Estimated by a model fitted to DFT

surrogate r2SCAN+rVV10 predicts that cubic Al(100) deposited on trigonal Ho2O2Se(01-11) (remark: this method failed a lab check: work of separation) has a work of separation of 1.06 J/m². surrogate r2SCAN+rVV10 gives I4122 CdAs2(110) on Pna21 BeSiN2(100) a work of separation of 0.96 J/m². surrogate r2SCAN+rVV10 predicts that tetragonal PaAs2(001) deposited on cubic YH2(110) has a work of separation of 1.39 J/m². surrogate r2SCAN+rVV10 gives Pmn21 Ag3AsS4(010) on Pmn21 Cu2HgSiS4(010) a work of separation of 0.71 J/m².